Estimates, from a fitted model

Columns: ML-estimated band-gap energy [eV]; ML-estimated coefficient of thermal conductivity [W/(m K)]; ML-estimated point of fusion [K]
Ba<sub>3</sub>Ge<sub>2</sub>Ag<sub>2</sub>S<sub>8</sub> | 2.72 0.66 1331
Ho<sub>0.03</sub>B<sub>5.97</sub>O | 3.16 70 2414
Rb<sub>1.84</sub>Cs<sub>0.16</sub>NaScI<sub>6</sub> | 2.82 0.50 837
Pr<sub>6</sub>Ti<sub>5</sub>Co<sub>3</sub>O<sub>22</sub> | 1.94 2.1 1955
Cd1.002Te0.9118Se0.0582As0.028 | 1.35 2.3 1252
Nd<sub>2</sub>S<sub>2</sub>O | 2.89 2.2 1922
K2PdI6 | 1.11 0.69 625
CeIn<sub>2.2</sub>Ga<sub>0.8</sub>S<sub>6</sub> | 1.78 0.9 1383